crystal & symmetry & case & method & remark & transition level above valence band (0/-1) [eV] \\
\hline
monoclinic ZrF$_4$ & P2$_1$/c & Ca$_{F}$ & ML-r2SCAN with HSE06 band edges & further charges may be stable & 7.45 \\
monoclinic Cd$_3$Te$_2$Se & Cc & Cl$_{Se}$ & ML-r2SCAN+rVV10 with HSE06 band edges & further charges may be stable & 1.62 \\
Ga2SeO2 & I41md & Se on Ga's site & ML-r2SCAN+rVV10 with HSE06 band edges & further charges may be stable & 1.64 \\
monoclinic Cu$_2$CdSiSeSn$_3$ & Cm & Li$_{Cd}$ & ML-HSE & further charges may be stable & 0.01 \\